A fitted model's guesses for materials that may not exist (not calculations):

Calculations on monoclinic Ba2 Bi1 Pa1 S6 [C2/m] with ML-r2SCAN+rVV10 yield a Tr(κL)/3 of the isotopically pure material at room temperature (BTE, r2SCAN functional) of 1.2 W m⁻¹ K⁻¹.
Calculations on orthorhombic Bi1 Sb1 Se1 [Pnna] with ML-r2SCAN+rVV10 yield a Tr(κL)/3 of the isotopically pure material at room temperature (BTE, r2SCAN functional) of 1.3 W m⁻¹ K⁻¹.